# Neural-network predictions for possibly hypothetical materials (not simulated directly)

With ML-r²SCAN, we obtain for ScHfOsAl [P4mm] an estimated energy band gap of 0.00 eV.